non-crystalline Nb0.79Ta0.21O2.5
functional: ML-r2SCAN with HSE06's shift
remark: a learned potential made the glass; this method failed a lab check
estimated optical band gap (Tauc): 4.2 eV

CoNb3Se8 in P-6m2
functional: ML-hybrid DFT (HSE06)
estimated band gap Eg: 0.0 eV

K2Zr(AsO4)2 in P-3
functional: ML-DFT (r2SCAN)
effective mass of a hole (m*h): 15 m_0

AgZn2InS4 in Pmn21, (120) surface, from the bulk band edges
functional: ML-r2SCAN+rVV10
ionisation energy: 6.1 eV

Th2Sc7Ga4Bi11 in R-3m
functional: ML-r2SCAN+rVV10
bulk modulus B0: 66 GPa

In2HfTe4 in P-3m1
functional: ML-hybrid DFT (HSE06)
estimated band gap Eg: 0.2 eV

Zr2TiN3 in P312
functional: ML-DFT (r2SCAN)
bulk modulus B0: 264 GPa

Mo2C/α-Ga2O3(0001)
functional: ML-r2SCAN with HSE06 band edges
remark: this method failed a lab check
n-type SBH: 0.8 eV

TaFe15 in Cmmm, interchange of one Fe atom and one Ta atom, charge: 0
functional: ML-DFT (r2SCAN)
defect formation energy E_form of a closely spaced antisite pair: -0.3 eV

ordered Cs0.7Rb0.2Na0.1Au in P-1
functional: ML-r2SCAN+rVV10
remark: without LO-TO splitting
maximum zone-center phonon frequency (no LO-TO splitting): 155 cm^-1

Mg2In8CuAu in P4/mmm
functional: ML-DFT (r2SCAN)
modulus of rigidity (G): 17 GPa

Hf3N4 in Fd-3m
functional: ML-hybrid DFT (HSE06)
electronic contribution to the dielectric constant: 7.3

non-crystalline Al0.49Si0.29Y0.22O1.645
functional: ML-DFT (r2SCAN)
remark: a learned potential made the glass
estimated gap with tail states: 4.5 eV

Ca2Fe14Co3 in P-1
functional: ML-DFT (r2SCAN)
modulus of rigidity (G): 57 GPa

amorphous SiO2/HfO2 gate stack with AcO_x dipole layer
functional: ML-DFT (r2SCAN)
remark: a learned potential made the glass; this method failed a lab check; the HfO2 is largely crystalline
ΔVT: -0.60 V

non-crystalline Ge0.04Si0.1Se0.86
functional: ML-hybrid DFT (HSE06)
remark: a learned potential made the glass
estimated gap without tail states: 2.4 eV

Ca2GeS4 in Ama2
functional: ML-HSEsol
ΔEf: -1.5 eV atom⁻¹

BaRhGa (001) surface in C2/m
functional: ML-DFT (r2SCAN)
surface energy: 0.4 J m-2

amorphous Ga16Mg15Se69
functional: ML-r2SCAN+rVV10
remark: a learned potential made the glass
energy of formation ΔEf: -0.5 eV atom⁻¹

AlAs/AlAsP (31.25% P) heterojunction (substrate: GaAs(001))
functional: ML-HSE06 + spin-orbit coupling
remark: this method failed a lab check
valence band offset ΔEv (positive if lower in AlAs0.6875P0.3125): 0.1 eV

LaSc3Zn2 in P4/mmm
functional: ML-DFT (r2SCAN)
bulk modulus B0: 58 GPa

Sr3Cu2In3 in Cmcm
functional: ML-DFT (r2SCAN)
bulk modulus B0: 38 GPa

SrAg3F12 in R-3c
functional: ML-DFT (r2SCAN)
estimated band gap Eg: 0.0 eV

Ba2CaBi2 in Cmc2_1
functional: ML-r2SCAN+rVV10
remark: without LO-TO splitting
maximum zone-center phonon frequency (no LO-TO splitting): 188 cm^-1

CoOs on amorphous Al2O3 with 2 O/nm² between them
functional: ML-DFT (r2SCAN)
remark: a learned potential made the glass; this method failed a lab check
effective work function (EWF): 4.9 eV

In0.375Al0.0625Ga0.5625P/In0.375Ga0.625As0.0625P0.9375 heterojunction (substrate: Al0.375Ga0.625As(001))
functional: ML-HSE06 + spin-orbit coupling
remark: this method failed a lab check
valence band offset ΔEv (positive if lower in In0.375Ga0.625As0.0625P0.9375): -0.1 eV

non-crystalline W0.69Ti0.31O2.69
functional: ML-r2SCAN+rVV10
remark: a learned potential made the glass
elastic modulus (E): 47 GPa

a-Pr2Ge2O7 on a GaN substrate
functional: ML-r2SCAN with hybrid band edges
remark: a learned potential made the glass; this method failed a lab check; 4f levels left out
conduction band offset (Pr2Ge2O7 relative to GaN): 1.5 eV

Se in R-3m, dilute Si solute
functional: ML-r2SCAN+rVV10
ΔH_sol (elemental solute reference): -0.4 eV

Li4CoFeS4 in Cm, cobalt-on-lithium antisite (Co_Li), Δμ at the growth limit of lowest defect ΔHf
functional: ML-r2SCAN+rVV10 with HSE06 band edges
remark: further charges may be stable
formation energy for EF in the middle of the band gap: 0.6 eV

AlGaAs (87.5% Al)/In0.375Al0.375Ga0.25P heterojunction (substrate: GaAs(001))
functional: ML-HSE06 + spin-orbit coupling
remark: this method failed a lab check
conduction band offset ΔEc (positive if lower in Al0.875Ga0.125As): 0.0 eV

Sc3Ni8Pd in R3m
functional: ML-DFT (r2SCAN)
modulus of rigidity (G): 76 GPa